# Values estimated by a neural network for known or invented materials

With ML-r2SCAN+rVV10 with HSE06 band edges, we obtain for a substitutional Se impurity at the As site in Ce<sub>4</sub>SrBa<sub>2</sub>RaAs<sub>8</sub> (C2/m) (remark: further charges may be stable) a charge-state transition level (−1/0) referenced to the VBM of 1.1 eV.
Calculations on a vacant In site in ordered In<sub>0.875</sub>Al<sub>0.125</sub>As (P3m1) (Δμ at the growth limit of lowest defect ΔH<sub>f</sub>) with ML-r2SCAN+rVV10 with HSE06 band edges (remark: further charges may be stable) yield a midgap formation energy of 2.4 eV.
Calculations on an O interstitial (O_i) in hexagonal SrGeSi3O9 (P-6c2, #188) with ML-r2SCAN with HSE06 band edges (remark: further charges may be stable) yield a charge-state transition level (−1/0) referenced to the VBM of 3.0 eV.
Calculations on a (101) slab of Al<sub>4</sub>AsS<sub>3</sub> (I4/mmm) with ML-r2SCAN+rVV10 yield an E<sub>vac</sub> − E<sub>F</sub> of 4.1 eV.
With ML-PBE0, we obtain for VTlO<sub>3</sub> (Pnma) an electronic dielectric constant of 3.8.
Calculations on MgBiTe<sub>2</sub>I (C2/m) with ML-r2SCAN and r2SCAN+rVV10 yield a low-frequency dielectric constant of 27.
With ML-HSE06 on a learned potential's paths, we obtain for Mg migration by the vacancy mechanism in MgV2O6 (P-1) (charge: 2, path: the easiest) a diffusion barrier of 1.2 eV.
Calculations on the (110) surface of ScSe2 (Pnnm) (from the bulk band edges) with ML-r2SCAN yield an IP of 5.8 eV.